{"formula": "U2ZrN3", "sg": "P-3m1, no. 164", "xc": "ML-HSE", "predicted E_g [eV]": 0.00}
{"formula": "SrMg2Cl6", "sg": "P-31m, no. 162", "xc": "ML-DD-r2SCANH with spin-orbit coupling", "predicted E_g [eV]": 9.22}
{"formula": "Ba8AsP5", "sg": "I-4", "xc": "ML-HSE", "predicted E_g [eV]": 0.00}
{"formula": "Pb16Hf12Ti3OsO48", "sg": "P1, no. 1", "xc": "ML-HSE", "predicted E_g [eV]": 1.94}
{"formula": "SrGa(BiO3)F2", "sg": "P-62c, no. 190", "xc": "an ML model of an optimally tuned hybrid with spin-orbit coupling", "predicted E_g [eV]": 5.31}
{"formula": "Ca3TiO5", "sg": "Cmc21", "xc": "ML-HSE", "predicted E_g [eV]": 4.72}
{"formula": "Na6Ce6HgH6Br9Cl11", "sg": "R3m", "xc": "ML-DD-RSH-CAM with spin-orbit coupling", "predicted E_g [eV]": 5.15}
{"formula": "Na3CdNb2Sb2O12", "sg": "P-1, no. 2", "xc": "ML-HSE", "predicted E_g [eV]": 0.06}
{"formula": "Al(SO4)F", "sg": "C2/c, no. 15", "xc": "ML-GW (G₀W₀@r2SCAN)", "predicted E_g [eV]": 10.68}
{"formula": "ordered ZnMo0.25W0.75N2", "sg": "Fmm2, no. 42", "xc": "ML-DD-RSH-CAM with spin-orbit coupling", "predicted E_g [eV]": 0.72}
{"formula": "C10H11LuTeO8", "sg": "P-1, no. 2", "xc": "ML-HSE", "predicted E_g [eV]": 4.17}
{"formula": "GePb6WO13", "sg": "Pc", "xc": "ML-HSE", "predicted E_g [eV]": 2.16}
{"formula": "Sr2LiCa4GaSe8", "sg": "P-1, no. 2", "xc": "ML-HSE", "predicted E_g [eV]": 2.88}
{"formula": "ordered BaAl2As1.5P0.5", "sg": "P-4m2, no. 115", "xc": "ML-HSE", "predicted E_g [eV]": 0.00}
{"formula": "TlV5Se8", "sg": "Cm, no. 8", "xc": "ML-GW (G₀W₀@HSE06)", "predicted E_g [eV]": 0.71}
{"formula": "SbC3SF5", "sg": "I4cm, no. 108", "xc": "ML-HSE", "predicted E_g [eV]": 3.97}
{"formula": "Y2NBr3", "sg": "C2/m, no. 12", "xc": "ML-HSE", "predicted E_g [eV]": 3.06}
{"formula": "BaAgVO4", "sg": "Pnma, no. 62", "xc": "ML-HSE", "predicted E_g [eV]": 4.17}
{"formula": "ordered Rb0.8Cs0.2F", "sg": "I4/m, no. 87", "xc": "ML-HSE", "predicted E_g [eV]": 7.52}
{"formula": "ordered SrCu2Ge1.5Si0.5", "sg": "P-4m2, no. 115", "xc": "ML-HSE", "predicted E_g [eV]": 0.00}
{"formula": "Tm2GeTe4", "sg": "Pc", "xc": "ML-HSE", "remark": "4f levels left out", "predicted E_g [eV]": 1.13}
{"formula": "P2H10Br2N2Pt", "sg": "P1, no. 1", "xc": "ML-HSE", "predicted E_g [eV]": 2.82}
{"formula": "LiBiSn2O6", "sg": "P21/c", "xc": "ML-HSE", "predicted E_g [eV]": 3.70}
{"formula": "Ag4AsP3W4O24", "sg": "P-31c", "xc": "ML-HSE", "predicted E_g [eV]": 2.78}